# A fitted model's guesses for real and hypothetical materials

erbium copper oxide (ErCuO2) [Pnma], Er self-interstitial (Er_i) by ML-r2SCAN with HSE06 band edges (remark: further charges may be stable; 4f levels left out) -> transition level ε(0/+1) measured from the VBM 2.5 eV